We used a machine-learned model to estimate what the named method would give for every value below; these are not calculations or measurements. Some random noise has been added.

ML-HSE predicts the pairing energy for neutral defects (positive means attraction) for a pair made of substitutional germanium on the silicon site and substitutional molybdenum on the silicon site in sinoite (disilicon dinitride oxide) to be 0.84 eV.
Using ML-HSE, we find that the binding energy (positive if they attract) (between neutral defects) for a pair made of an Y-for-Si substitution and a N vacancy (Y_Si–V_N) in sinoite (Si2N2O) is 3.57 eV.
The ML-HSE number for the Eb for neutral pair from neutral constituents (energy cost of separating the pair) of Ni on Ge's site next to interstitial Al in zinc-blende SiGe (F-43m, an ordered alloy) is 3.05 eV.
For reference, the ML-r²SCAN segregation energy (best interface site versus semiconductor bulk, negative values favour pile-up) for an interface between ZrW2 and Si(110) containing the hydrogen interstitial (remark: an idealized interface) is -1.25 eV.
With the ML-r²SCAN functional, the interfacial work of separation (both surfaces relaxed, impurity retained by the one that binds it more strongly) for the interface between Au(111) and Ta-terminated Ta2N(10-11) (ε-Fe2N structure) containing chlorine at a dose of 1.3e15 cm^-2 (remark: not checked against measurements) works out to about 0.0 J m-2.
ML-HSE predicts the pair binding energy (energy cost of separating the pair) for neutral pair from neutral constituents for S on O's site next to interstitial Zn in cubic Y2O3 (Ia-3) to be 0.67 eV.
Entry for vanadium at an interstitial site attached to a vacancy whose nearest neighbours include two N in diamond cubic Si (Fd-3m): ML-HSE interstitial trapping energy (energy before capture minus energy after, neutral charge states throughout) = 2.34 eV.
For a system consisting of a single fluorine interstitial placed at the Cu-on-Si(111) interface (remark: an idealized interface), the ML-r²SCAN solute segregation energy (energy with the dopant at its preferred interface site less that with it in the semiconductor) is about -0.3 eV.
Within ML-HSE, the complex binding energy (neutral defects, energy cost of separating the pair) for a carbon–hydrogen defect pair (CAl–HAs) in AlAs comes to about 2.0 eV.
For a system consisting of the ruthenium interstitial bound to the vacancy-centred P2V cluster in diamond-cubic Ge (Fd-3m), the ML-HSE incremental binding energy (separate cluster and interstitial minus the combined complex, all neutral) is about 4.1 eV.
The short answer is that the ML-HSE binding energy (positive if they attract) (between neutral defects) for Fe on Zr's site next to interstitial O in monoclinic ZrO2 (P21/c) is 1.3 eV.
